Within ML-r²SCAN+rVV10, W$_{21.5}$Ge$_{2.9}$Hf$_{1.1}$Zn$_{1.1}$O$_{73.5}$ glass (remark: a learned potential made the glass) is found to have a modulus of elasticity of 40 GPa.
Within ML-r²SCAN, Ba$_4$Mg$_2$Zn$_6$CrGa$_9$Pd$_6$ (Pm) is found to have a bulk modulus of 64 GPa.
Within ML-HSE, Mg$_6$SnSe$_8$ (Fm-3m) is found to have a predicted VBM–CBM gap of 1.3 eV.
Within ML-r²SCAN, Na$_3$Sc$_2$InS$_6$ (C2/m) is found to have an effective mass (holes) of 1.0 m₀.
Within ML-r²SCAN+rVV10, Rb$_5$As$_2$Br$_{12}$ (R-3m) (remark: without LO-TO splitting) is found to have a highest phonon wavenumber at q = 0 (without LO–TO splitting) of 213 1/cm.
P-3m1 PdTe2(0001) on Pm-3m UO3(100) was studied in ML-r²SCAN+rVV10 with HSE06 band edges (remark: this method failed a lab check), where its electron injection barrier equals 0.5 eV.
Within ML-r²SCAN, Si$_{21.7}$La$_{5.3}$Y$_{5.3}$Al$_{3.2}$O$_{64.3}$ glass (remark: a learned potential made the glass) is found to have a static dielectric constant ε$_0$ of 9.
Within ML-HSE06 with spin–orbit coupling, the junction between Zn$_{0.8125}$Mg$_{0.1875}$Se$_{0.1875}$Te$_{0.8125}$ and In$_{0.125}$Al$_{0.8125}$Ga$_{0.0625}$As, strained to InAs (001) (remark: this method failed a lab check) is found to have a valence band step from In$_{0.125}$Al$_{0.8125}$Ga$_{0.0625}$As to Zn$_{0.8125}$Mg$_{0.1875}$Se$_{0.1875}$Te$_{0.8125}$ of -0.2 eV.
Mo (110)/scheelite-type SrMoO$_4$ (112) was studied in ML-r²SCAN+rVV10 (remark: this method failed a lab check), where its separation work equals 1.3 J/m².
the junction between SiGe (Ge fraction 0.125) and Al$_{0.125}$Ga$_{0.875}$As$_{0.9375}$Sb$_{0.0625}$, strained to GaAs (110) was studied in ML-HSE06 with spin–orbit coupling (remark: this method failed a lab check), where its conduction band step from Si$_{0.875}$Ge$_{0.125}$ to Al$_{0.125}$Ga$_{0.875}$As$_{0.9375}$Sb$_{0.0625}$ equals 0.4 eV.
Au$_7$ZnIn$_2$Sb$_2$ (I4/mmm) was studied in ML-r²SCAN, where its plasma frequency equals 5.8 eV.
Within ML-r²SCAN and r²SCAN+rVV10, Ag3ScO3 (R3c) is found to have an optical permittivity ε$_{opt}$ of 6.3.